A fitted model's guesses for real and hypothetical materials:

Q: What does ML-r2SCAN on a learned potential's paths give for magnesium vacancy (V<sub>Mg</sub>) diffusion in MgAs<sub>2</sub> (P2<sub>1</sub>/c) (path: the easiest)?
A: The migration barrier is 0.73 eV.

Q: What does ML-r2SCAN on a learned potential's paths give for S migration by the interstitial mechanism in WS3 (Im-3) (path: the easiest)?
A: The migration barrier is 0.52 eV.

Task: estimate the ML-r2SCAN+rVV10 on a learned potential's paths result for Te<sub>i</sub> diffusion in ordered Cd<sub>0.5</sub>Mg<sub>0.5</sub>Te (P-4m2) (path: the easiest).
Answer: migration barrier 0.22 eV

Q: What does ML-r2SCAN on a learned potential's paths give for boron vacancy (V<sub>B</sub>) diffusion in Fe<sub>2</sub>B<sub>7</sub> (Pbam) (path: the easiest)?
A: The migration barrier is 0.85 eV.

Q: What does ML-HSE06 on a learned potential's paths give for magnesium vacancy (Va<sub>Mg</sub>) diffusion in V<sub>2</sub>MgO<sub>6</sub> (C2/m) (ion charge: 2, path: the easiest)?
A: The migration barrier is 0.97 eV.

Task: estimate the ML-r2SCAN on a learned potential's paths result for nitrogen vacancy (V<sub>N</sub>) diffusion in GaN (P6<sub>3</sub>mc) (ion charge: -3, path: the easiest).
Answer: migration barrier 2.84 eV

Q: What does ML-r2SCAN on a learned potential's paths give for O<sub>i</sub> diffusion in Bi<sub>3</sub>Ta<sub>3</sub>HfO<sub>14</sub> (Cc) (path: the easiest)?
A: The migration barrier is 1.15 eV.

Task: estimate the ML-HSE06 on a learned potential's paths result for yttrium vacancy (V<sub>Y</sub>) diffusion in YAsO<sub>4</sub> (I4<sub>1</sub>/a) (ion charge: 3, path: the easiest).
Answer: migration barrier 3.01 eV